InTm<sub>6</sub>Nd<sub>5</sub>S<sub>18</sub> [P2<sub>1</sub>/m, no. 11] by ML-DFT-r2SCAN (remark: 4f levels left out) => predicted SOC-corrected minimum direct gap 1.52 eV
Co<sub>5</sub>Ni<sub>2</sub>SiB<sub>2</sub> [P4/mbm, no. 127] by ML-DFT-r2SCAN => imaginary part of the interband dielectric function at 1.5 eV 27.4
IrK<sub>2</sub>Cs<sub>2</sub>O<sub>4</sub> [C2/m, no. 12] by ML-DFT-r2SCAN => cohesive energy per atom with spin-orbit coupling (SOC) 3.68 eV atom⁻¹
Y6RuIr5 [Immm] by ML-DFT-r2SCAN => mass density 11.1 g/cm3
Bi<sub>3</sub>Zn<sub>3</sub>La [P6<sub>3</sub>/m, no. 176] by ML-r2SCAN+rVV10 => Q<sub>LSP</sub> (−ε′/ε″) at 633 nm 0.00
V<sub>4</sub>Fe<sub>7</sub>Ge<sub>7</sub>Ru<sub>8</sub> [P2<sub>1</sub>/m, no. 11] by ML-DFT-r2SCAN => Fermi-level spin polarization magnitude 3.0 %
CaPdGa3 [Pnma] by ML-DFT-r2SCAN => C<sub>abs</sub>/V of a small sphere in water (700–1350 nm) 4.29 μm²/μm³
Ti<sub>2</sub>Cr<sub>3</sub>Co<sub>3</sub>O<sub>16</sub> [P1, no. 1] by ML-r2SCAN+U => mean-field estimate of the ordering temperature 80 K
interface of Ga<sub>0.6875</sub>In<sub>0.3125</sub>P with In<sub>0.875</sub>Al<sub>0.125</sub>Sb on InP(001) by ML-HSE06 with spin–orbit coupling => predicted band gap of the second layer 0.272 eV
Nd6Al9In2Sn12C [Cmce] by ML-DFT-r2SCAN => average volume per atom 24.2 Å^3/atom
TaEuK<sub>5</sub>SbP<sub>3</sub> [P-1, no. 2] by ML-DFT-HSE06 => index of refraction (n) 2.34
InTl<sub>2</sub>KF<sub>6</sub> [R-3m, no. 166] by ML-r2SCAN with spin–orbit coupling => r2SCAN E<sub>g</sub> w/ SOC 4.67 eV